compound & symmetry & functional & surface energy [J/m2] \\
\hline
MgLi$_6$S$_4$(203) surface & P$\bar{4}$m2 & ML-DFT (r2SCAN) & 0.51 \\